These calculated values have been blurred a little, so none is exact

InGaAs2 in P-4m2, He migration by the interstitial mechanism, ordered zinc-blende, charge 0; approximate DFT (r2SCAN); migration energy for two-dimensional diffusion in the (0 0 1) plane: 0.77 eV
ZrO2 (zirconia) in P2_1/c, B_i diffusion, monoclinic, +3 charge state; approximate DFT (r2SCAN); migration energy along [0 0 1]: 0.94 eV
HfZrO4 (HZO) in Pc, F_i diffusion, ordered ferroelectric, -1 charge state; approximate DFT (r2SCAN); migration energy along [0 0 1]: 1.4 eV
HfO2 in Pca21, Si on Hf's site next to Si on Hf's site; approximate hybrid DFT (HSE06); E_bind (isolated defects minus complex) for Si_Hf[0] + Si_Hf[0] → (Si_Hf–Si_Hf)[0]: 0.99 eV